According to ML-r2SCAN+rVV10, the orthorhombic iridium monosilicide (101)/orthorhombic copper germanide (001) interface (remark: this method failed a lab check) has a work of separation of 2.60 J/m².

According to ML-r2SCAN+rVV10, the orthorhombic SrSi$_6$N$_8$ (010)/cubic magnesium sulfide (100) interface (remark: this method failed a lab check) has a work of separation of 1.05 J/m².

According to ML-r2SCAN+rVV10, the cubic SiGe (110)/monoclinic Bi$_2$In$_4$S$_9$ (101) interface, coincidence cell 3 (remark: this method failed a lab check) has a work of separation of 0.90 J/m².

According to ML-r2SCAN+rVV10, the hexagonal molybdenum phosphide (10$\bar{1}$0)/rhombohedral IGZO (11$\bar{2}$0) interface (remark: this method failed a lab check) has a work of separation of 1.07 J/m².

At the ML-r2SCAN+rVV10 level, the trigonal Ti$_6$O (10$\bar{1}$0)/NaCl-type potassium iodide (100) interface (remark: this method failed a lab check) shows a work of separation of 0.66 J/m².

At the ML-r2SCAN+rVV10 level, the hexagonal magnesium (0001)/orthorhombic strontium zirconate (010) interface (remark: this method failed a lab check) shows a work of separation of 0.87 J/m².

At the ML-r2SCAN+rVV10 level, the cubic LuMg (100)/cubic xenon (100) interface (remark: this method failed a lab check) shows a work of separation of 0.12 J/m².

According to ML-r2SCAN+rVV10, the hexagonal hafnium (0001)/tin selenide (100) [Pnma] interface (remark: this method failed a lab check) has a work of separation of 2.36 J/m².

According to ML-r2SCAN+rVV10, I4/mmm WSi2(001) on P63/m Si3N4(0001) (remark: this method failed a lab check) has a work of separation of 3.30 J/m².

According to ML-r2SCAN+rVV10, the trigonal dititanium oxide (10$\bar{1}$0)/rhombohedral La$_2$GeI$_2$ (0001) interface, coincidence cell 2 (remark: this method failed a lab check) has a work of separation of 1.04 J/m².

At the ML-r2SCAN+rVV10 level, the wurtz-stannite AgCd$_2$GaS$_4$ (100)/hexagonal molybdenum diselenide (0001) interface (remark: this method failed a lab check) shows a work of separation of 0.27 J/m².

At the ML-r2SCAN+rVV10 level, Cmc21 SrBi2Ta2O9(100) on Im-3m V(110) (remark: this method failed a lab check) shows a work of separation of 4.61 J/m².

At the ML-r2SCAN+rVV10 level, the hexagonal beryllium (10$\bar{1}$0)/orthorhombic Zr$_2$Se (110) interface (remark: this method failed a lab check) shows a work of separation of 2.98 J/m².

According to ML-r2SCAN+rVV10, the cubic argon (110)/monoclinic tantalum oxynitride (100) interface (remark: this method failed a lab check) has a work of separation of 0.15 J/m².

At the ML-r2SCAN+rVV10 level, Fm-3m Al(111) on Pnnm FeP2(001) (remark: this method failed a lab check) shows a work of separation of 2.76 J/m².

At the ML-r2SCAN+rVV10 level, the cubic Nb$_3$Al$_2$C (100)/M-GdNbO$_4$ (22$\bar{1}$) interface (remark: this method failed a lab check) shows a work of separation of 2.00 J/m².

At the ML-r2SCAN+rVV10 level, P-62m Pd2Si(10-10) on Fm-3m Li3Sb(110) (remark: this method failed a lab check) shows a work of separation of 1.61 J/m².

According to ML-r2SCAN+rVV10, the orthorhombic Sr$_2$In$_2$O$_5$ (100)/trigonal Ho$_2$O$_2$Se (0001) interface (remark: this method failed a lab check) has a work of separation of 1.74 J/m².

At the ML-r2SCAN+rVV10 level, the D03-ordered triiron aluminide (111)/hexagonal ruthenium (0001) interface, coincidence cell 2 (remark: this method failed a lab check) shows a work of separation of 4.36 J/m².

At the ML-r2SCAN+rVV10 level, the cubic LaMg (110)/cubic strontium titanate (100) interface (remark: this method failed a lab check) shows a work of separation of 2.51 J/m².

At the ML-r2SCAN+rVV10 level, the face-centered cubic platinum (111)/tetragonal Y$_2$BiO$_2$ (103) interface (remark: this method failed a lab check) shows a work of separation of 2.33 J/m².

At the ML-r2SCAN+rVV10 level, the rhombohedral sodium lutetium sulfide (10$\bar{1}$4)/zircon-type NbBO$_4$ (110) interface (remark: this method failed a lab check) shows a work of separation of 0.59 J/m².

At the ML-r2SCAN+rVV10 level, the trigonal MgBe$_2$N$_2$ (10$\bar{1}$1)/cubic barium stannate (110) interface (remark: this method failed a lab check) shows a work of separation of 1.05 J/m².

At the ML-r2SCAN+rVV10 level, the anosovite-type tantalum(V) nitride (110)/M'-type gadolinium tantalate (001) interface (remark: this method failed a lab check) shows a work of separation of 1.50 J/m².